Q: What does ML-DFT (r2SCAN) give for ScLaAs2 [P-1]?
A: The bare plasma frequency ωpl is 1.30 eV.

Q: What does ML-DFT (r2SCAN) give for CoSc6Se2 [P-62m]?
A: The bare plasma frequency ωpl is 1.99 eV.

Task: estimate the ML-DFT (r2SCAN) result for N4Nd3Y2 [Immm].
Answer: bare plasma frequency ωpl 3.04 eV

Task: estimate the ML-DFT (r2SCAN) result for Hf3Ir3Li3MnRu9 [P-3m1].
Answer: bare plasma frequency ωpl 3.76 eV

Task: estimate the ML-DFT (r2SCAN) result for Ba4Y2Cu6O13 (YBCO6.5) [Pmmm].
Answer: bare plasma frequency ωpl 2.00 eV

Task: estimate the ML-r2SCAN+rVV10, from the Fermi surface result for In4BiTe10Se7 [Fm-3m].
Answer: mean free-carrier plasma frequency ωpl 1.65 eV

Task: estimate the ML-DFT (r2SCAN) result for ordered Zr0.5Ti0.5Au3 [P4/mmm].
Answer: bare plasma frequency ωpl 3.83 eV

Task: estimate the ML-DFT (r2SCAN) result for Au2MgSn [Pm].
Answer: bare plasma frequency ωpl 6.94 eV